compound & symmetry & functional & result \\
\hline
Mn2Ge10Se3S9 & C2/m & ML-DFT-HSE06 & electronic contribution to the dielectric constant 13.1 \\
CuInSe$_{2}$ (103) [I-42d] covered by Ba$_{3}$Nb$_{2}$O$_{8}$ (01-12) [R-3m] & - & ML-r2SCAN+rVV10 with HSE06 band edges & VBO (Ba$_{3}$Nb$_{2}$O$_{8}$ relative to CuInSe$_{2}$) -3.06 eV \\